ML-r²SCAN gives niobium in molybdenum at 900 K a ΔG_seg at grain boundaries of -0.11 eV. ML-r2SCAN+rVV10 with HSE06 band edges gives α-In2Se3 monolayer (tetrahedral In down) supported on WSi2(110) (remark: this method failed a lab check) an electron Schottky barrier of 0.15 eV. ML-r²SCAN gives CdInGa6B3Pd18 (Fm-3m) a plasma energy of 3.69 eV. ML-r2SCAN+rVV10 with HSE06 band edges gives a Sb_Sn center in MgBeSn2As4 (I-4) (remark: further charges may be stable) a (+1/0) level relative to the valence band maximum of 1.10 eV.